crystal & functional & remark & electron Schottky barrier [eV] \\
\hline
Au₃Cu/3C-SiC(100) stack & ML-r2SCAN with HSE06 band edges & this method failed a lab check & 0.41 \\